Estimated by a model fitted to DFT

| Crystal | Method | Remark | W_sep [J/m²] |
|---|---|---|---|
| Sc(0001) on NbC(001) (rock salt structure) | ML-estimated r2SCAN+rVV10 | this method has passed no lab check, and failed one on pairs that react | 3.17 |
| Fm-3m yttrium dodecaboride (110) on R3c BiAlO3(11-20) | ML-estimated r2SCAN+rVV10 | this method failed a lab check: work of separation | 2.77 |
| Fm-3m Co2FeAl(110) on I4/mmm titanium trialuminide (001) | ML-estimated r2SCAN+rVV10 | - | 3.82 |
| Fd-3m LiGa(100) on R-3m Ca2AsI(10-14) | ML-estimated r2SCAN+rVV10 | this method failed a lab check: work of separation | 0.84 |
| P2_1/c Ag2SiS3(10-1) on Cccm SrGa2Te4(010) | ML-estimated r2SCAN+rVV10 | - | 0.59 |
| Pm-3n V3Ge(100) on Fm-3m cobalt(100) | ML-estimated r2SCAN+rVV10 | - | 4.82 |
| P4/mbm V3B2(201) on I-42d CdSnP2(110) | ML-estimated r2SCAN+rVV10 | this method failed a lab check: work of separation | 2.46 |
| R-3m Ca2PI(10-14) on I-4 zinc indium telluride (001) | ML-estimated r2SCAN+rVV10 | - | 0.77 |
| Pm-3m ScPd3(110) on P4/nmm BaZrN2(001) | ML-estimated r2SCAN+rVV10 | this method failed a lab check: work of separation | 1.58 |
| P3_121 IrGe4(0001) on P-6m2 tungsten carbide (10-11) | ML-estimated r2SCAN+rVV10 | - | 3.44 |
| Fm-3m cesium zirconium chloride (100) on P6_3mc aluminum nitride (11-20) | ML-estimated r2SCAN+rVV10 | - | 0.3 |
| magnesium(0001) on top of CoO-terminated delafossite-structured PtCoO2(01−11) | ML-estimated r2SCAN+rVV10 | this method has passed no lab check, and failed one on pairs that react | 2.48 |
| I4/mmm CaO2(001) on Fm-3m Ar(100) | ML-estimated r2SCAN+rVV10 | - | 0.1 |
| Fm-3m aluminum(100) on Pnnm calcium chloride (100) | ML-estimated r2SCAN+rVV10 | this method failed a lab check: work of separation | 0.22 |
| Pnma YAlO3(110) on Fm-3m K2Te(111) | ML-estimated r2SCAN+rVV10 | - | 0.72 |
| P4/mbm Hf3Ge2(110) on C2/c LiTa3O8(110) | ML-estimated r2SCAN+rVV10 | this method failed a lab check: work of separation | 1.78 |
| Fm-3m silver(100) on Fm-3m dirhodium phosphide (111) | ML-estimated r2SCAN+rVV10 | - | 2.19 |
| Fm-3m scandium arsenide (100) on Pm-3m Ni3Ge(110) | ML-estimated r2SCAN+rVV10 | - | 2.76 |
| I4/m Zr5Te4(110) on C2/m HgCdO2(11-1) | ML-estimated r2SCAN+rVV10 | this method failed a lab check: work of separation | 1.75 |
| Pm-3n Mo3Ge(111) on P63/mmc Re(10-10) | ML-estimated r2SCAN+rVV10 | - | 4.85 |
| I-42m Cu2WS4(001) on R-3m NaN3(01-12) | ML-estimated r2SCAN+rVV10 | - | 0.25 |
| Pm-3n Nb3Pt(110) on C2/c SrAl4O7(001) | ML-estimated r2SCAN+rVV10 | this method failed a lab check: work of separation | 2.17 |
| Pm-3m LuMg(100) on P-3m1 SrZn2As2(10-11) | ML-estimated r2SCAN+rVV10 | this method failed a lab check: work of separation | 1.94 |
| P6_3/mmc ruthenium(10-11) on Pmn2_1 Cu3AsS4(010) | ML-estimated r2SCAN+rVV10 | this method failed a lab check: work of separation | 3.02 |
| ruthenium(0001) on top of α-MoB-structured tungsten monoboride (112) | ML-estimated r2SCAN+rVV10 | this method has passed no lab check, and failed one on pairs that react | 4.77 |
| Im-3m Na(110) on R-3m RbTmS2(10-14) | ML-estimated r2SCAN+rVV10 | this method failed a lab check: work of separation | 0.69 |
| Fm-3m lithium selenide (110) on Pnma strontium hafnate (001) | ML-estimated r2SCAN+rVV10 | - | 1.35 |
| R-3m RbHoO2(10-14) on P6_3/mmc molybdenum diselenide (0001) | ML-estimated r2SCAN+rVV10 | - | 0.41 |
| Pbcn divanadium carbide (010) on Pm-3m SmRh(110) | ML-estimated r2SCAN+rVV10 | - | 3.5 |
| P-42_1c tetrapalladium sulfide (001) on P6_3/mmc titanium(0001) | ML-estimated r2SCAN+rVV10 | - | 5.23 |
| Pbam Ru5Si3(010) on Cmcm silver copper sulfide (110) | ML-estimated r2SCAN+rVV10 | this method failed a lab check: work of separation | 2.46 |
| Fm-3m hafnium carbide (100) on P6/mmm CoSn(10-10) | ML-estimated r2SCAN+rVV10 | - | 2.27 |